Machine-learning estimates, not calculations

When the Be_Zn-Si_Zn complex in zincite (ZnO) is calculated with ML-estimated HSE06, the reaction energy gain for Be_Zn(0) + Si_Zn(+2) → Be_Zn–Si_Zn(+2) is 0.03 eV. When O at a site normally held by N with the Li-on-Si substitution as its nearest neighbour in beta-Si3N4 is calculated with ML-HSE06, the pair binding energy at total charge +1 is 1.59 eV. We ran ML-predicted HSE06 on Nb occupying one Ga site adjacent to B substituting for Ga in wurtzite GaN and found that its binding energy evaluated at the valence band's top is 0.21 eV. We ran surrogate HSE06 on a nickel atom at an interstitial site beside an extra, interstitial sodium atom in zinc-blende InP and found that its binding energy evaluated at the valence band's top is -0.51 eV. We ran estimated HSE06 on the first-neighbour pair formed by one Ca atom in place of a host Sn atom and substitutional Al on the Sn site in cassiterite (SnO2) and found that its pair binding energy at total charge -2 is 0.26 eV. We ran ML-estimated HSE06 on Li_Ge with a neighbouring V_Ge [+1] in Ge (diamond-cubic) and found that its long-range migration barrier is 1.01 eV. We ran ML-estimated HSE06 on the nearest-neighbour pair of a vacancy left by a missing Se atom and Cu at an interstitial site in 2H-WSe2 (P63/mmc) (remark: shallow levels aren't counted) and found that its 0/-1 thermodynamic level (from VBM) is 1.12 eV. When a complex of substitutional In on the Ga site and Na substituting for Ga at nearest-neighbour separation in zinc-blende GaAs is calculated with ML-estimated HSE06, the complex binding energy, In_Ga(0) + Na_Ga(0) → In_Ga–Na_Ga(0) is 0.06 eV. When substitutional F on the C site next to an extra C atom between lattice sites in 4H-SiC (P63mc) is calculated with ML-predicted HSE06 (remark: shallow levels aren't counted), the thermodynamic charge transition level (0/-1) from the valence band is 2.63 eV. We ran surrogate HSE06 on Sn on Zn's site next to interstitial H in zinc-blende ZnS and found that its neutral-state association energy is 1.39 eV. We ran ML-predicted HSE06 on a single P atom replacing Ga directly beside Nb substituting for Ga in CuAu-I ordered InGaAs2 (an ordered alloy) (remark: shallow levels aren't counted) and found that its thermodynamic +2/+1 level above the valence band is 0.46 eV. We ran surrogate HSE06 on antimony on the silicon site paired with a copper atom at an interstitial site in c-Si (remark: shallow levels aren't counted) and found that its thermodynamic +1/0 level above the valence band is 0.89 eV. When the Na_Al-Mn_i pair in θ-Al2O3 is calculated with surrogate HSE06, the binding energy (positive if they attract) (Na_Al(-2) + Mn_i(+1) → Na_Al–Mn_i(-1)) is 1.63 eV. We ran surrogate r2SCAN on the interstitial Hf atom in the +4 charge state in CdTe (F-43m) (zinc-blende) and found that its rate-limiting migration barrier is 1.48 eV. We ran ML-estimated HSE06 on Ag substituting for Sc immediately neighbouring W on the Sc sublattice in cubic Sc2O3 (Ia-3) (remark: shallow levels aren't counted) and found that its transition level above valence band (0/-1) is 3.61 eV. When the H_i-Li_i complex in anatase TiO2 is calculated with ML-estimated HSE06, the binding energy evaluated at mid-gap is -0.02 eV. When a single Fe interstitial paired with the Li_i defect at nearest-neighbour distance in β-Ga2O3 (C2/m) is calculated with estimated HSE06, the equilibrium binding energy at the host's own trapped hole's level is -0.57 eV. When the F-on-As substitution paired with P substituting for Al at nearest-neighbour distance in zinc-blende AlAs (F-43m) is calculated with ML-predicted HSE06, the defect-pair binding energy for F_As(0) + P_Al(+1) → F_As–P_Al(+1) is 1.61 eV. We ran ML-predicted HSE06 on Br migration by the interstitial mechanism in BN (F-43m) (zinc-blende, charge -1) and found that its migration barrier is 2.62 eV. When a nearest-neighbor pair of a Si atom occupying a Hf site and In substituting for Zr in Hf0.5Zr0.5O2 in hafnia's polar orthorhombic form, with Hf and Zr in alternate (001) planes is calculated with estimated HSE06, the binding energy (positive if they attract) (Fermi level at mid-gap) is 0.33 eV. We ran estimated r2SCAN on Nb on La moving with a neighbouring V_La in the -1 charge state in La2O3 (P-3m1) (hexagonal) and found that its migration barrier is 2.13 eV. We ran estimated HSE06 on the Ga_O-Sn_Si complex in low quartz (SiO2) (remark: shallow levels aren't counted) and found that its transition level above valence band (+3/+2) is 1.59 eV. When a nearest-neighbor pair of a H interstitial and substitutional B on the Sn sublattice in alpha-SnO (P4/nmm) is calculated with ML-HSE06, the binding energy, neutral complex from neutral partners is 1.38 eV. We ran ML-estimated HSE06 on diffusing Re interstitials in charge state +2 in Si2N2O (Cmc21) (orthorhombic) and found that its rate-limiting migration barrier is 0.94 eV. When migration of interstitial Sn in YOF (R-3m) (rhombohedral, charge 0) is calculated with estimated r2SCAN, the long-range migration barrier is 1.58 eV. When Ag on Si's site next to Sc on Si's site in hafnon, HfSiO4 is calculated with surrogate HSE06, the binding energy, neutral complex from neutral partners is 0.6 eV. We ran ML-predicted HSE06 on N on the S site paired with a V_Mo vacancy in bulk 2H-MoS2 and found that its binding energy (positive if they attract) (between neutral defects) is 0.45 eV. We ran estimated r2SCAN on diffusing Zr interstitials with charge +1 in BAs (F-43m) (zinc-blende) and found that its migration barrier is 3 eV. When a beryllium interstitial beside a beryllium atom occupying a zinc site in zinc-blende ZnSe (F-43m) is calculated with surrogate HSE06 (remark: shallow levels aren't counted), the +2/0 level relative to the VBM is 1.98 eV. We ran ML-HSE06 on a single Zn atom replacing Ge with Ni at an interstitial site as its nearest neighbour in α-quartz GeO2 (P3121) and found that its binding energy (positive if they attract) (Zn_Ge(-1) + Ni_i(+2) → Zn_Ge–Ni_i(+1)) is 3.07 eV. When interstitial Cu with charge 0 in zinc-blende ZnTe is calculated with estimated r2SCAN, the migration energy is 0.28 eV. When substitutional Y on the Ga site directly beside Ni at an interstitial site in 3C-GaP is calculated with surrogate HSE06, the binding energy (positive if they attract) (between neutral defects) is 0.18 eV.